Surrogate-model predictions for materials that may not exist (not calculations)

According to ML-r2SCAN meta-GGA, AlAs(001) covered by IrSn has an interfacial energy of 0.83 J m⁻².
According to ML-r2SCAN meta-GGA, c-BN(001) covered by Ta2Ni has an interfacial energy of 3.74 J m⁻².
According to ML-r2SCAN meta-GGA, Sc2Pt on Cd2SeTe(110) has an interfacial energy of -0.59 J m⁻².
At the ML-r2SCAN meta-GGA level, InAlP2(001) covered by YIr2 shows an interfacial energy of 0.12 J m⁻².
At the ML-r2SCAN meta-GGA level, CdTe(001) covered by Ti5Si3 shows an interfacial energy of 0.68 J m⁻².
At the ML-r2SCAN meta-GGA level, HfRh on AlAs(001) shows an interfacial energy of 0.58 J m⁻².
According to ML-r2SCAN meta-GGA, c-BN(001) covered by VCo2Ga has an interfacial energy of 4.58 J m⁻².
According to ML-r2SCAN meta-GGA, Ti3Pt on InAlP2(001) has an interfacial energy of -0.22 J m⁻².
According to ML-r2SCAN meta-GGA, AlSb(110) covered by ScPt3 has an interfacial energy of 0.04 J m⁻².
According to ML-r2SCAN meta-GGA, SrVO3 on O-terminated diamond(001) has an interfacial energy of -3.85 J m⁻².
According to ML-r2SCAN meta-GGA, AlGaAs2(110) covered by LaSi has an interfacial energy of -0.59 J m⁻².
According to ML-r2SCAN meta-GGA, AlSb(110) covered by Ca has an interfacial energy of -2.24 J m⁻².